amorphous Mg<sub>21.5</sub>Al<sub>20.7</sub>Ti<sub>1.8</sub>O<sub>56</sub>; ML-HSE (remark: a learned potential made the glass); estimated E<sub>gap</sub> (incl. tail states): 4.7 eV
AuSn<sub>3</sub> [Cmce, orthorhombic], Au_Sn + Sn_Au antisite pair, charge: 0; ML-r²SCAN; total energy change on exchanging the positions of two nearby atoms: 0.8 eV
Ba2FeTeO6 [R-3m]; ML-r2SCAN+U and HSE06; ε(0): 19
Ce<sub>3</sub>PtZrO<sub>9</sub> [P2/c, monoclinic], (001) surface plane; ML-r²SCAN; VBM depth below vacuum: 5.6 eV
Na<sub>2</sub>SO<sub>3</sub> [Cm, monoclinic], carbon on the oxygen site; ML-HSE (remark: further charges may be stable); charge-state transition level (0/-) referenced to the VBM: 3.8 eV
amorphous Al71Ta29 oxide; ML-r2SCAN+rVV10 (remark: a learned potential made the glass); modulus of elasticity: 134 GPa
HfGeS<sub>4</sub> homobilayer; ML-r2SCAN+rVV10 (remark: this method failed a lab check); W<sub>sep</sub>: 0.28 J/m2
Hf3Zr3Sb2 [I-4]; ML-r²SCAN; direction-averaged coefficient of linear thermal expansion (CLTE) at 300 K: 8 ppm/K
DyAuIn [P-62m, hexagonal], (11-21) surface plane; an ML model of the study of adsorption in HSE06 (starting from r2SCAN+rVV10's structures); E<sub>ads</sub> of CO (HSE06): -1.1 eV
BaAl<sub>2</sub>(P<sub>2</sub>O<sub>7</sub>)<sub>2</sub> [P-1, triclinic], carbon on the oxygen site; ML-r2SCAN with HSE06 band edges (remark: further charges may be stable); charge-state transition level (0/-) referenced to the VBM: 4.1 eV
SnO2 [P42/mnm], Al on Sn's site; ML-PBE0 (remark: further charges may be stable); charge-state transition level (+/0) referenced to the VBM: 0.8 eV
Mo<sub>3</sub>SbS [P2<sub>1</sub>/m, monoclinic]; ML-r²SCAN; estimated VBM–CBM gap: 0.0 eV